* ScTi2AlPt4 (Cm): ML-r²SCAN interband ε2 (0.5 eV) 44.0
* YFeGeB2 (I-4m2): ML-r²SCAN interband ε2 (0.5 eV) 39.9
* LaSb3 (C2/m): ML-r²SCAN+rVV10 interband ε2 (0.5 eV) 33.4
* Ta12NiSn4Au (P-62m): ML-r²SCAN interband ε2 (0.5 eV) 67
* Mg3Al12Sn (P4/mmm): ML-r²SCAN interband ε2 (0.5 eV) 207
* PtPdCu (P-3): ML-r²SCAN interband ε2 (0.5 eV) 125
* Mn2RuZnCo (P4/mmm): ML-r²SCAN interband ε2 (0.5 eV) 54
* Ta4Fe5Ge2AuN2 (Cmcm): ML-r²SCAN interband ε2 (0.5 eV) 64
* AgCoRu (Imma): ML-r²SCAN interband ε2 (0.5 eV) 80
* La6Al9GePt4Se2O8 (Amm2): ML-r²SCAN interband ε2 (0.5 eV) 10.6
* CdCuSb (P63/mmc): ML-r²SCAN interband ε2 (0.5 eV) 14.3
* LaSc3Pd (Pm-3m): ML-r²SCAN interband ε2 (0.5 eV) 52
* ScB2C (P42/mbc): ML-r²SCAN interband ε2 (0.5 eV) 43.4
* CaGa2Si2 (I4/m): ML-r²SCAN interband ε2 (0.5 eV) 10.2
* TaGa2Pt (P4/mmm): ML-r²SCAN interband ε2 (0.5 eV) 38.5
* DyTi3In3Ag4Ge (P21/m): ML-r²SCAN interband ε2 (0.5 eV) 55
* Rh3SbTe2 (P63/mmc): ML-r²SCAN interband ε2 (0.5 eV) 61
* Ti4Al2ZnInHg2 (I-43m): ML-r²SCAN interband ε2 (0.5 eV) 50
* MnFe2Pd (Pmma): ML-r²SCAN interband ε2 (0.5 eV) 64
* Pd2Au3Zn (P-1): ML-r²SCAN interband ε2 (0.5 eV) 51
* Ba3RhIn3Ge2 (P-62m): ML-r²SCAN interband ε2 (0.5 eV) 25.4
* TaMnNi10Sn2Au (P-6m2): ML-r²SCAN interband ε2 (0.5 eV) 72
* Pm5Ti2MnP2 (Pmmn): ML-r²SCAN+rVV10 interband ε2 (0.5 eV) 53
* Pd6As5 (Immm): ML-r²SCAN interband ε2 (0.5 eV) 87